Values estimated by a neural network (not simulated directly)

1. Sc₄Ru₃Pt (space group P4/mmm): ML-r²SCAN intrinsic resistivity at 300 K 5.1 uOhm cm
2. Cu7Zn (space group P4/mmm): ML-r²SCAN intrinsic resistivity at 300 K 2.73 uOhm cm
3. Ho10Hf3In2Ga7 (space group P-31m): ML-GGA-PBEsol intrinsic resistivity at 300 K 142 uOhm cm
4. Ir₂B (space group Fddd): ML-GGA-PBEsol intrinsic resistivity at 300 K 45.6 uOhm cm
5. Mg3In8Rh3W4 (space group P42/mnm): ML-r²SCAN intrinsic resistivity at 300 K 59 uOhm cm
6. Nb₁₂Ni₆Ge (space group Im3̄): ML-r²SCAN intrinsic resistivity at 300 K 154 uOhm cm
7. YNi3B2 (space group P6/mmm): ML-GGA-PBEsol intrinsic resistivity at 300 K 27.1 uOhm cm
8. AlCu₂Sb₂Pd₅Rh₂ (space group Cmmm): ML-r²SCAN intrinsic resistivity at 300 K 15.3 uOhm cm
9. TbNiSi₂ (space group Cmcm): ML-r²SCAN intrinsic resistivity at 300 K 17.9 uOhm cm
10. ZrTaFeGe₆ (space group P4/m): ML-GGA-PBEsol intrinsic resistivity at 300 K 51 uOhm cm
11. BaIn₂CuPPt₁₂ (space group P6̄m2): ML-r²SCAN intrinsic resistivity at 300 K 33.1 uOhm cm
12. D8m Cr₅Si₃: ML-r²SCAN intrinsic resistivity at 300 K 93 uOhm cm
13. PtAu (space group P2₁3): ML-PBEsol+SOC intrinsic resistivity at 300 K 15.6 uOhm cm
14. NbCo3B3N (space group P31m): ML-r²SCAN intrinsic resistivity at 300 K 38.3 uOhm cm
15. Nb₂ZnN (space group P6₃/mmc): ML-r²SCAN intrinsic resistivity at 300 K 43.2 uOhm cm
16. Zr₄PdC₂ (space group Cmcm): ML-r²SCAN intrinsic resistivity at 300 K 50 uOhm cm